Estimated by a model fitted to DFT

{"compound": "3C-silicon carbide", "space_group": "F-43m", "system": "O_C–Cl_Si center", "method": "ML-predicted HSE06", "pair binding energy for Cl_Si^• + O_C^• ⇌ (Cl_Si-O_C)^•• (positive means attraction) [eV]": 2.13}